Mg4ScSe5 [I4/mmm] was studied in ML-r2SCAN, where its E_form equals -1.51 eV/atom. Within ML-r2SCAN, ScO_x-inserted amorphous SiO2/HfO2 at a cation dose of 3.6×10¹⁴ cm⁻² (remark: a learned potential made the glass; this method failed a lab check; the HfO2 is largely crystalline) is found to have a threshold voltage shift of -0.118 V.